Estimates for ideal, clean interfaces

Cu(001) on O-ended PtCoO2(01−11) (delafossite structure); estimated r²SCAN+rVV10 (remark: this method has passed no lab check, and failed one on pairs that react); work of separation 2.2 J/m²
PbFCl-type LaSF(001) grown on orthorhombic antiperovskite Sr3SiO(100); estimated r²SCAN+rVV10; work of separation 0.8 J/m²
tetragonal Cs2HgO2(110) grown on rhombohedral CdCN2(11-20); estimated r²SCAN+rVV10; work of separation 0.7 J/m²
CsCl-type TmTl(110) grown on rutile IrO2(101); estimated r²SCAN+rVV10; work of separation 3.8 J/m²
Pnma Sr2Sn(001) on Cmc21 Bi2SiO5(110); estimated r²SCAN+rVV10; work of separation 1.9 J/m²
Fm-3m NbN(100) on Cmc21 WP2(010); estimated r²SCAN+rVV10; work of separation 1.8 J/m²
cubic NaF(100) grown on orthorhombic As2SO6(001); estimated r²SCAN+rVV10; work of separation 0.2 J/m²
Im-3m Ta(111) on P-62m Pd2Ge(10-10); estimated r²SCAN+rVV10; work of separation 4.4 J/m²
tetragonal Ca4As2O(101) grown on tetragonal InPS4(100); estimated r²SCAN+rVV10; work of separation 0.5 J/m²
hexagonal NbN(10-11) grown on trigonal Sb2Te(0001); estimated r²SCAN+rVV10; work of separation 1.8 J/m²
P63/mmc ScTe(10-13) on Pnma IrSi(010); estimated r²SCAN+rVV10; work of separation 2.7 J/m²
cubic LaN(100) grown on tetragonal Ba2CaWO6(110); estimated r²SCAN+rVV10; work of separation 1.3 J/m²